Estimates, from a fitted model

For each compound: ML-estimated band gap [eV]; ML-estimated bulk modulus [gigapascals]
CdAg2(PO3)2 is 3.44 68
BiOBr0.2I0.8 is 1.72 38.9
Ag2Sr0.8Ni0.2GeS4 is 1.78 49.1
Hg0.7Ba0.3TiSe3 is 0.69 47.6
Cs2BeO2 is 4.06 34.2
N0.87Zn0.13 is 4.59 17.5
La2SnHgO6 is 3.16 138
Ge0.94Sn0.06Te is 0.64 35.6
Mn3PbTe6Hg3S is 0.74 36.0
Ba2Te3O8 is 3.80 35.1
SrNi2N2 is 0.66 93
Co2SnTeO6 is 2.63 95
KTaSe2O7 is 4.52 29.4
NiFe1.8Ga0.2O4 is 2.07 191
Zn0.9Pb0.1I2O6 is 3.71 26.1
V0.0184Nb0.0046Al2.002Se3 (R-3) is 2.66 39.6